Crystal & Space group & Method & Resistivity ρ at 300 K [μΩ cm] \\
\hline
Dy$_2$CdSi$_2$ & P4/mbm, no. 127 & ML-DFT (r2SCAN) & 35.3 \\
Rh$_2$Ga$_3$ & P-3m1, no. 164 & ML-DFT (r2SCAN) & 19.3 \\
VMn3Ga2C2 & P3m1 & ML-DFT (r2SCAN) & 50 \\
MnRh$_3$Be$_{16}$Al$_4$ & P3m1, no. 156 & ML-DFT (r2SCAN) & 26.7 \\
BaSr$_2$La$_2$Au$_2$ & I-4, no. 82 & ML-DFT (r2SCAN) & 146 \\
BaCo2P4 & I4/mmm & ML-DFT (r2SCAN) & 39.3 \\
Ga3Sn6Ir6Pt2 & Cmmm & ML-DFT (PBEsol) & 22.0 \\
WGa$_2$ & Pnma, no. 62 & ML-PBEsol with spin–orbit coupling & 39.2 \\
Al$_2$Tl & P-62m, no. 189 & ML-DFT (r2SCAN) & 13.8 \\
BaPtZn$_4$ & Pmma, no. 51 & ML-DFT (PBEsol) & 38.4 \\
TaPd$_8$ & I4/mmm, no. 139 & ML-DFT (PBEsol) & 9.6 \\
ZrMnPt & P-1, no. 2 & ML-DFT (PBEsol) & 121 \\